Machine-learned estimates follow: all values approximate what the named method would give, and none is a calculation or measurement. Some random noise has been added.

The table lists the estimated hybrid DFT (HSE06) binding energy of the complex (neutral defects, positive if bound) for the Br-As pair (Br_O–As_O) in monoclinic HfO₂ (P2₁/c) as 3.1 eV.
The binding energy (positive if they attract) (between neutral defects) for Ag on Zr's site next to F on O's site in ZrSiO4 (I41/amd), according to estimated hybrid DFT (HSE06), is 5.39 eV.
The estimated hybrid DFT (HSE06) data give the binding energy (positive if they attract) (between neutral defects) for the (Y_N–V_O) defect complex in sinoite (disilicon dinitride oxide) as 2.9 eV.
At the estimated hybrid DFT (HSE06) level, the binding energy (positive if they attract) (between neutral defects) for the $\mathrm{V_{Ge}}$-$\mathrm{Nb_{Ge}}$ complex in rutile germanium(IV) oxide is about 3.99 eV.
In estimated hybrid DFT (HSE06), the pairing energy (isolated defects minus complex) for neutral pair from neutral constituents associated with the Hf<sub>i</sub>–H<sub>i</sub> complex in cuprite cuprous oxide is 1.1 eV.
The estimated hybrid DFT (HSE06) binding energy (positive if they attract) (between neutral defects) for a defect pair of substitutional boron on the hafnium site and substitutional vanadium on the hafnium site in m-HfO2 is 4.1 eV.
The estimated hybrid DFT (HSE06) value of the binding energy (positive if they attract) (between neutral defects) for Ga replacing W next to a Cu interstitial defect in 2H-tungsten disulfide is 1.9 eV.
Turning to the phosphorus–selenium complex (P$_{In}$–Se$_{As}$) in CuAu-I ordered In$_{0.5}$Ga$_{0.5}$As (atomically ordered alloy), the estimated hybrid DFT (HSE06) association energy for neutral defects (energy cost of separating the pair) amounts to 0.9 eV.
In the estimated hybrid DFT (HSE06) description of H at the O position adjacent to Ba at the La position (HO–BaLa) in A-lanthanum sesquioxide, the complex binding energy (neutral defects, positive means attraction) is about 0.60 eV.
For the Si–vacancy complex (Si_{S}–V_{S}) in 2H-tungsten disulfide, we find the estimated hybrid DFT (HSE06) E_b (positive if bound) for neutral pair from neutral constituents to be about 0.5 eV.
The estimated hybrid DFT (HSE06) functional places the binding energy of the complex for neutral pair from neutral constituents (> 0 is attractive) for Mo on Al's site next to interstitial vanadium in α-Al2O3 (R-3c) at 3.3 eV.
The estimated hybrid DFT (HSE06) result for the E_bind (> 0 is attractive) for neutral defects of an O atom occupying a Te lattice site adjacent to a Sr atom occupying a Cd lattice site in cubic cadmium telluride is 1.2 eV.
The estimated hybrid DFT (HSE06) prediction for the association energy for neutral pair from neutral constituents (> 0 is attractive) of F on Te's site next to interstitial O in zinc-blende CdTe (F-43m) is 2.23 eV.
Estimated hybrid DFT (HSE06) predicts the neutral-pair binding energy for the Re_W substitutional defect and an adsorbed N atom side by side in 1L WS2 to be 0.6 eV.
